Estimates, from a fitted model

ML-estimated enthalpy of formation ΔH_f [eV/atom]:
Na2NiCl4, -1.64
Hf3N2, -1.63
Ca3Cl4, -2.39
tetragonal Mo4.13Re0.87Si3 (I4/mcm), -0.38
orthorhombic TiTeO5 (Pbcm), -2.01
SmGaO3, -3.09
Cs2SnI5.46Cl0.54, -1.12
PCo2K, -0.35
Mg0.85Zn0.15H4Cl2O2, -1.45
TbFeS3, -1.46
Ca0.95Cd0.05I2, -1.80
Cs4NbCo2Cl13, -1.79
Ba2Nb2O7, -3.18
NiSiSe3, -0.48
Sb4Se10, -0.17
TlLi2IO, -1.40